Estimated by a model fitted to DFT

With ML-predicted HSE06, we obtain for a complex of Y on the Hf site and an extra, interstitial O atom in monoclinic HfO2 a pair binding energy for a Fermi level at the host's own trapped hole's level of 0.57 eV.
Calculations on a complex of the As-on-Ga substitution and O occupying one N site at nearest-neighbour separation in wurtzite GaN (P63mc) with ML-predicted HSE06 yield a E_B (neutral) of 0.88 eV.
Calculations on Na at a Zr site next to Sc in place of one Zr atom in monoclinic ZrO2 with ML-predicted HSE06 yield a reaction energy gain for Na_Zr(-3) + Sc_Zr(-1) → Na_Zr–Sc_Zr(-4) of -0.46 eV.
Calculations on substitutional lanthanum on the aluminum sublattice next to a Ni_Al substitution in corundum (Al2O3) with ML-HSE06 yield a pair binding energy at total charge -1 of 0.24 eV.